Calculated results with some random noise added

According to approximate HSE, Ti on Hf's site next to interstitial O in monoclinic HfO2 in P21/c has a binding energy (positive if they attract) (Ti_Hf(-1) + O_i(-2) → Ti_Hf–O_i(-3)) of -0.17 eV. At the approximate HSE level, Ge$_\text{Al}$-H$_\text{i}$ in α-Al$_2$O$_3$ in R-3c, no. 167 shows a binding energy (positive if they attract) (Ge_Al(+1) + H_i(-1) → Ge_Al–H_i(0)) of 1.35 eV. According to approximate HSE, Sc$_\text{Si}$-Vac$_\text{C}$ in 4H-SiC has a binding energy (positive if they attract) (Sc_Si(-1) + v_C(+2) → Sc_Si–v_C(+1)) of 2.88 eV.